Rough figures, taken from calculations and perturbed at random

[approximate HSE06] β-Ga2O3, first-neighbour pair formed by Ga at an interstitial site and N occupying one O site: +2/0 charge-state transition energy above the VBM = 4.12 eV
[approximate HSE06] θ-Al2O3 in C2/m, Mg_Al-Mg_Al complex: position of the 0/-1 level above the VBM = 1.12 eV